Y₃Ir in contact with a-SiO₂; ML-r²SCAN (remark: a learned potential made the glass); work of separation with slabs frozen at the interface geometry: 2.79 J/m^2
Co₃Si in contact with a-ZrO₂; ML-r²SCAN (remark: a learned potential made the glass); work of separation with slabs frozen at the interface geometry: 1.76 J/m^2
crystalline TiZrN₂ in contact with a-SiO₂; ML-r²SCAN (remark: a learned potential made the glass); work of separation with slabs frozen at the interface geometry: 1.14 J/m^2
NbNi on amorphous ZrO2 with 7 O/nm² between them; ML-r²SCAN (remark: a learned potential made the glass); work of separation with slabs frozen at the interface geometry: 3.16 J/m^2
crystalline Ta3MoN4 on amorphous HfSiO4 with 7 O/nm² between them; ML-r²SCAN (remark: a learned potential made the glass); work of separation with slabs frozen at the interface geometry: 2.73 J/m^2
Ir₃Al in contact with a-Al₂O₃, with 2 O/nm² at the interface; ML-r²SCAN (remark: a learned potential made the glass); work of separation with slabs frozen at the interface geometry: 2.23 J/m^2
RhV in contact with a-HfO₂; ML-r²SCAN (remark: a learned potential made the glass); work of separation with slabs frozen at the interface geometry: 2.76 J/m^2
Sb3Y on amorphous HfSiO4 with 2 O/nm² between them; ML-r²SCAN (remark: a learned potential made the glass); work of separation with slabs frozen at the interface geometry: 1.53 J/m^2
largely disordered Nb₃Al in contact with a-ZrO₂, with 7 O/nm² at the interface; ML-r²SCAN (remark: a learned potential made the glass); work of separation with slabs frozen at the interface geometry: 2.80 J/m^2
Lu₃Ni in contact with a-HfO₂; ML-r²SCAN (remark: a learned potential made the glass); work of separation with slabs frozen at the interface geometry: 3.96 J/m^2
V₃W in contact with a-HfO₂; ML-r²SCAN (remark: a learned potential made the glass); work of separation with slabs frozen at the interface geometry: 3.48 J/m^2
crystalline AuWN₂ in contact with a-ZrO₂; ML-r²SCAN (remark: a learned potential made the glass); work of separation with slabs frozen at the interface geometry: 1.83 J/m^2
CuRe on amorphous Al2O3; ML-r²SCAN (remark: a learned potential made the glass); work of separation with slabs frozen at the interface geometry: 1.29 J/m^2
VW in contact with a-SiO₂; ML-r²SCAN (remark: a learned potential made the glass); work of separation with slabs frozen at the interface geometry: 2.29 J/m^2
ZnTi in contact with a-HfO₂; ML-r²SCAN (remark: a learned potential made the glass); work of separation with slabs frozen at the interface geometry: 2.71 J/m^2
Ga₃Os in contact with a-Al₂O₃; ML-r²SCAN (remark: a learned potential made the glass); work of separation with slabs frozen at the interface geometry: 0.83 J/m^2
Nb3Co on amorphous ZrO2; ML-r²SCAN (remark: a learned potential made the glass); work of separation with slabs frozen at the interface geometry: 3.30 J/m^2
crystalline TaTiN₂ in contact with a-HfO₂; ML-r²SCAN (remark: a learned potential made the glass); work of separation with slabs frozen at the interface geometry: 2.05 J/m^2
crystalline HfSb in contact with a-HfO₂, with 4.5 O/nm² at the interface; ML-r²SCAN (remark: a learned potential made the glass); work of separation with slabs frozen at the interface geometry: 3.40 J/m^2
BaZr in contact with a-HfSiO₄; ML-r²SCAN (remark: a learned potential made the glass); work of separation with slabs frozen at the interface geometry: 2.39 J/m^2
crystalline AlNb in contact with a-HfO₂; ML-r²SCAN (remark: a learned potential made the glass); work of separation with slabs frozen at the interface geometry: 2.52 J/m^2
largely disordered V3Zn on amorphous HfO2; ML-r²SCAN (remark: a learned potential made the glass); work of separation with slabs frozen at the interface geometry: 3.34 J/m^2
crystalline AlMo in contact with a-HfO₂; ML-r²SCAN (remark: a learned potential made the glass); work of separation with slabs frozen at the interface geometry: 2.43 J/m^2
crystalline Ni₃Ba in contact with a-HfSiO₄; ML-r²SCAN (remark: a learned potential made the glass); work of separation with slabs frozen at the interface geometry: 1.80 J/m^2